Machine-learning estimates, not calculations

1. BaSnO<sub>3</sub>(110) (Pm-3m)/HfS<sub>3</sub>(001) (P2<sub>1</sub>/m) interface: ML-r2SCAN+rVV10 work of separation 0.33 J/m²
2. YB<sub>4</sub>(110) (P4/mbm)/LaRh(010) (Cmcm) interface: ML-r2SCAN+rVV10 work of separation 3.21 J/m²
3. BaAg<sub>2</sub>(011) (Imma)/HfGeO<sub>4</sub>(112) (I4<sub>1</sub>/a) interface: ML-r2SCAN+rVV10 (remark: this method failed a lab check: work of separation) work of separation 1.67 J/m²
4. La(001) on top of ilmenite-type ZnTiO<sub>3</sub>(10−14): ML-r2SCAN+rVV10 (remark: this method failed a lab check: a work of adhesion's change between two substrates) work of separation 2.03 J/m²